# Estimates from a network trained on simulations for real and hypothetical materials (not calculations)

trigonal In2Si (No. 164) | ML-DFT-r2SCAN | Debye temperature θD from the average phonon frequency: 268 K
monoclinic V2Mo4As3C3 (No. 15) | ML-DFT-r2SCAN | average volume per atom: 13 Å³ per atom
tetragonal Lu4SeO (No. 83) | ML-DFT-r2SCAN | intensity reflection coefficient at 550 nm: 45 %
monoclinic Mg5In5Ga2 (No. 12) | ML-DFT-r2SCAN | ρ0λ along the best axis: 10 ×10⁻¹⁶ Ω m²